Machine-learning estimates, not calculations

surrogate r2SCAN+rVV10 predicts that Rh(001) on N-ended TaN(10−12) (tungsten carbide structure) (remark: this method has passed no lab check, and failed one on pairs that react) has a work of separation (WoS) of 3 J/m².